Rough figures, taken from calculations and perturbed at random.

Density functional theory with approximate r²SCAN+rVV10 with HSE06 band edges puts the E_c(Sr2Nb2O7) - E_c(Ge) for the orthorhombic Sr2Nb2O7 (010)/cubic Ge (110) interface at about -1.1 eV.
[approximate r²SCAN+rVV10 with HSE06 band edges] The E_c(BeSe) - E_c(AlAs) for the cubic BeSe (110)/cubic AlAs (110) interface is 0.57 eV.
Note that the approximate r²SCAN+rVV10 with HSE06 band edges E_c(SnS2) - E_c(GeO2) for the trigonal SnS2 (0001)/tetragonal GeO2 (110) interface is 0.70 eV.
Within approximate r²SCAN+rVV10 with HSE06 band edges, the E_c(SrN6) - E_c(LaLuO3) for the orthorhombic SrN6 (011)/orthorhombic LaLuO3 (001) interface comes to -1.6 eV.
Within approximate r²SCAN+rVV10 with HSE06 band edges, the E_c(Ar) - E_c(GdAlO3) for Fm-3m Ar(110) on Pnma GdAlO3(100) (remark: 4f levels left out) comes to 0.01 eV.
Q: What is the approximate r²SCAN+rVV10 with HSE06 band edges E_c(MoTe2) - E_c(CaMg2Bi2) for the hexagonal MoTe2 (0001)/trigonal CaMg2Bi2 (0001) interface? A: -1.4 eV.
System: R-3m Ba2NF(0001) on Fm-3m CaF2(111); functional: approximate r²SCAN+rVV10 with HSE06 band edges; E_c(Ba2NF) - E_c(CaF2): -0.96 eV.
The entry for the tetragonal CaZnF4 (001)/tetragonal Zr3GeO8 (001) interface records the approximate r²SCAN+rVV10 with HSE06 band edges E_c(CaZnF4) - E_c(Zr3GeO8) as about 0.73 eV.
The entry for the cubic MgO (100)/rhombohedral B6As (10-11) interface records the approximate r²SCAN+rVV10 with HSE06 band edges E_c(MgO) - E_c(B6As) as about 4.01 eV.
Within the approximate r²SCAN+rVV10 with HSE06 band edges approximation, the E_c(KN3) - E_c(CoAsS) for the tetragonal KN3 (112)/orthorhombic CoAsS (010) interface takes the value about 3.2 eV.
Note that the approximate r²SCAN+rVV10 with HSE06 band edges E_c(HgI2) - E_c(MgCO3) for P42/nmc HgI2(001) on R-3c MgCO3(10-14) is -3.14 eV.
In the approximate r²SCAN+rVV10 with HSE06 band edges description of the orthorhombic ZrO2 (100)/rhombohedral Ga2O3 (01-12) interface, the E_c(ZrO2) - E_c(Ga2O3) is about 0.72 eV.
We report the approximate r²SCAN+rVV10 with HSE06 band edges E_c(BAs) - E_c(BaTiO3) for F-43m BAs(110) on Amm2 BaTiO3(010) as about 1.3 eV.
For the orthorhombic BaCeO3 (010)/cubic PbSe (100) interface, the E_c(BaCeO3) - E_c(PbSe) at the approximate r²SCAN+rVV10 with HSE06 band edges level of theory is about 1.6 eV.
